AlAs/CdₓMg₁₋ₓTe (x = 0.875) heterostructure on a (001) Cd₀.₅₆₂₅Mg₀.₄₃₇₅S substrate / ML-HSE06 + SOC (remark: this method failed a lab check) / band offset CBM(Cd₀.₈₇₅Mg₀.₁₂₅Te) − CBM(AlAs) -0.13 eV
InₓAl₁₋ₓP (x = 0.25)/AlAs₁₋ₓPₓ (x = 0.9375) heterostructure on a (001) GaP substrate / ML-HSE06 + SOC (remark: this method failed a lab check) / band offset CBM(AlAs₀.₀₆₂₅P₀.₉₃₇₅) − CBM(In₀.₂₅Al₀.₇₅P) -0.09 eV